Estimated by a model fitted to DFT

- Sb2Te(0001) on a Cs2PbCl6(110) substrate: ML-estimated r²SCAN+rVV10 (remark: this method failed a lab check: work of separation) work of separation per unit area 0.38 J/m^2
- Mo(110)/B-terminated ReB2(0001) interface: ML-estimated r²SCAN+rVV10 (remark: this method has passed no lab check, and failed one on pairs that react) interface separation energy 4.78 J/m^2
- MgAu(111) on a CaF2(111) substrate: ML-estimated r²SCAN+rVV10 (remark: this method failed a lab check: work of separation) work of separation per unit area 0.6 J/m^2
- Pm-3m ScRh3(100) on Fm-3m Ir(110): ML-estimated r²SCAN+rVV10 work of separation per unit area 5 J/m^2
- Nb3Sn(100) on a LaGaO3(100) substrate: ML-estimated r²SCAN+rVV10 (remark: this method failed a lab check: work of separation) work of separation per unit area 2.01 J/m^2
- Pm-3m HoRh(111) on I4/mcm Mo5Si3(110): ML-estimated r²SCAN+rVV10 work of separation per unit area 3.91 J/m^2
- Fd-3m Lu2Ti2O7(110) on Fm-3m Rb2PtCl6(110): ML-estimated r²SCAN+rVV10 work of separation per unit area 0.49 J/m^2
- AlO2H(100) on a GeSe(100) substrate: ML-estimated r²SCAN+rVV10 work of separation per unit area 0.3 J/m^2
- WN(10-10) on a FeP2(101) substrate: ML-estimated r²SCAN+rVV10 (remark: this method failed a lab check: work of separation) work of separation per unit area 1.43 J/m^2
- GdTaO4(010) on a GaGeTe(0001) substrate: ML-estimated r²SCAN+rVV10 work of separation per unit area 0.29 J/m^2
- Li2S(111) on an Ag2SiS3(10-1) substrate: ML-estimated r²SCAN+rVV10 work of separation per unit area 0.39 J/m^2
- Im-3m Li(100) on C2/m TiO(001): ML-estimated r²SCAN+rVV10 work of separation per unit area 2.18 J/m^2